compound  functional  remark  work of separation per unit area [J m⁻²]
Fm-3m PbF2(111) on R-3m MgCN2(11-20)  ML-r2SCAN+rVV10  this method failed a lab check  0.85